These calculated values have been blurred a little, so none is exact

formula  space group  case  method  remark  result
m-ZrO2  -  Mg-H pair (Mg_Zr–H_i)  approximate DFT-HSE06  -  binding energy of the complex for neutral defects (energy released on pairing) 4.13 eV
4H-SiC  -  P-vacancy pair (P_C–v_C)  approximate DFT-HSE06  -  binding energy of the complex for p-type limit, E_F = E_v (energy released on pairing) -0.57 eV
hafnon (HfSiO4)  -  Al-H pair (Al_Si–H_i)  approximate DFT-HSE06  -  charge-state transition level (+/0) referenced to the VBM 0.07 eV
ordered Hf0.5Zr0.5O2  Pc, monoclinic  F-N pair (F_O–N_O), an ordered alloy  approximate DFT-HSE06  -  binding energy of the complex for F_O^{•} + N_O^{•} → (F_O-N_O)^{••} (energy released on pairing) -0.16 eV
AlAs  -  C-vacancy pair (C_As–v_Al)  approximate DFT-HSE06  C_As–v_Al(0) can rearrange into a lower defect; C_As–v_Al can rearrange into a lower defect; v_Al can rearrange into a lower defect  binding energy of the complex for neutral defects (energy released on pairing) 0.09 eV
GaN  -  Al-Sc pair (Al_Ga–Sc_Ga)  approximate DFT-HSE06  -  binding energy of the complex for neutral defects (energy released on pairing) 0.04 eV
CuAu-I ordered In0.5Ga0.5As  -  Sn-vacancy pair (Sn_In–v_In), an ordered alloy  approximate DFT-HSE06  Sn_In–v_In can rearrange into a lower defect  charge-state transition level (0/-) referenced to the VBM 0.13 eV
cubic Y2O3  Ia-3, cubic  Si-vacancy pair (Si_Y–v_Y)  approximate DFT-HSE06  the host may rearrange around Si_Y–v_Y(-4); Si_Y–v_Y(-4) may not be converged  binding energy of the complex for Si_Y′ + v_Y′′′ → (Si_Y-v_Y)′′′′ (energy released on pairing) 0.7 eV
alpha-Al2O3  R-3c, rhombohedral  Zn on the Al site (Zn_Al)  approximate DFT-HSE06  -  charge-state transition level (0/-) referenced to the VBM 0.97 eV
Ge  -  Sb-Sb pair (Sb_Ge–Sb_Ge)  approximate DFT-HSE06  -  binding energy of the complex for Sb_Ge^{•} + Sb_Ge^{•} + 2 e⁻ → (Sb_Ge-Sb_Ge)^{×} (energy released on pairing) -0.28 eV
Si  -  Ge-Cl pair (Ge_Si–Cl_i)  approximate DFT-HSE06  -  binding energy of the complex for neutral defects (energy released on pairing) -0.16 eV
monoclinic Ga2O3  -  N-Ga pair (N_O–Ga_i)  approximate DFT-HSE06  -  binding energy of the complex for N_O′ + Ga_i^{•••} → (N_O-Ga_i)^{••} (energy released on pairing) 2.06 eV
ZnO  -  Pt hopping between interstitial positions, q = 0  approximate DFT-HSE06  -  migration barrier within the (0 0 1) plane 1.65 eV
zircon (ZrSiO4)  -  F-vacancy pair (F_O–v_O)  approximate DFT-HSE06  -  charge-state transition level (3+/+) referenced to the VBM 3.86 eV
monoclinic HfO2  -  N-N pair (N_i–N_i)  approximate DFT-HSE06  -  charge-state transition level (0/-) referenced to the VBM 4.02 eV
wurtzite BeO  -  vacancy-H pair (v_Be–H_i)  approximate DFT-HSE06  -  charge-state transition level (-/3-) referenced to the VBM 7.9 eV
bulk 2H-MoS2  P63/mmc, hexagonal  Zr hopping between interstitial positions, q = 0  approximate DFT-r2SCAN  In r2SCAN a form with the displaced host atom further from the guest, or the host further rearranged, lies up to 0.3 eV below the lowest compact form  migration barrier within the (0 0 1) plane 1.18 eV
cubic BN  -  Mg-vacancy pair (Mg_B–v_B)  approximate DFT-HSE06  Mg_B–v_B(+1) can rearrange into a lower defect; the host may rearrange around Mg_B–v_B(+1); Mg_B–v_B can rearrange into a lower defect  binding energy of the complex for Mg_B^{×} + v_B^{•} → (Mg_B-v_B)^{•} (energy released on pairing) 1.14 eV
AlN  -  Be-vacancy pair (Be_Al–v_N)  approximate DFT-HSE06  -  charge-state transition level (+/0) under the CBM 3.68 eV
InGaZnO4  P2/m  Hf on In's site next to W on In's site, an ordered alloy  approximate DFT-HSE06  Hf_In–W_In(+4) may not be converged  charge-state transition level (4+/3+) under the CBM 0.79 eV
InP  -  Cd-vacancy pair (Cd_In–v_P)  approximate DFT-HSE06  -  charge-state transition level (2+/0) under the CBM 0.81 eV
β-Si3N4  -  B-O pair (B_Si–O_N)  approximate DFT-HSE06  -  charge-state transition level (0/2-) under the CBM 0.53 eV
Si2N2O  Cmc21, orthorhombic  B-C pair (B_Si–C_N)  approximate DFT-HSE06  B_Si–C_N can rearrange into a lower defect  binding energy of the complex for B_Si′ + C_N^{×} → (B_Si-C_N)′ (energy released on pairing) 0.02 eV
zinc-blende GaAs  F-43m  Be on Ga's site next to Si on Ga's site  approximate DFT-HSE06  -  binding energy of the complex for neutral defects (energy released on pairing) 2.02 eV
quartz (SiO2)  P3221, trigonal  Hf-Li pair (Hf_Si–Li_i)  approximate DFT-HSE06  the host may rearrange around Hf_Si–Li_i(-1)  charge-state transition level (+/-) referenced to the VBM 6.04 eV
cubic In2O3  -  Ge-Hf pair (Ge_In–Hf_In)  approximate DFT-HSE06  -  binding energy of the complex for Ge_In^{•} + Hf_In^{•} → (Ge_In-Hf_In)^{••} (energy released on pairing) -0.52 eV
α-quartz GeO2  P3121, trigonal  Ru hopping between interstitial positions, q = +2, unpaired electrons: 2  approximate DFT-r2SCAN  If the spin changes on the way, to 4 unpaired electrons, the barrier in r2SCAN could be as low as 0.44 eV; If the spin changes on the way, to 4 unpaired electrons, the barrier in HSE06 could be as low as 0.42 eV  E_m along [0 0 1] 0.43 eV
hexagonal La2O3  P-3m1  F on O's site next to N on O's site  approximate DFT-HSE06  the host may rearrange around F_O–N_O(+5); F_O–N_O(+5) may not be converged; N_O(+4) may not be converged  binding energy of the complex for F_O^{•} + N_O^{••••} → (F_O-N_O)^{•••••} (energy released on pairing) -0.5 eV